Surrogate-model predictions

bixbyite indium oxide, Na–F defect pair (Na_{i}–F_{O}) by surrogate HSE06 → association energy (neutral pair from neutral constituents, positive if bound) -0.33 eV
corundum (alumina), Fe–Ga defect pair (Fe_{i}–Ga_{Al}) by ML-estimated HSE06 → association energy (EF = Ev + Eg/2, positive if bound) 0.1 eV
wurtzite zinc oxide [P63mc], interstitial vanadium atom neighboring substitutional B on the Zn site by ML-predicted HSE06 → association energy (B_{Zn}^• + vanadium_{i}^•• → (B_{Zn}-vanadium_{i})^•••, positive if bound) -0.25 eV
diamond cubic silicon [Fd-3m], S–B defect pair (SSi–BSi) by ML-estimated HSE06 → association energy (B_{Si}′ + S_{Si}^• → (B_{Si}-S_{Si})^×, positive if bound) 0.5 eV